# Learned estimates of DFT results for real and hypothetical materials

1. non-crystalline AlSiBON (20.3 at.% Al, 16.9 at.% Si, 5.1 at.% B, 28.8 at.% O and 28.8 at.% N): ML-r2SCAN with HSE06's shift (remark: a learned potential made the glass; this method failed a lab check) estimated Tauc gap 4.97 eV
2. HfW3(0001) surface (space group R-3m, #166): ML-r²SCAN surface energy γ 3.32 J m-2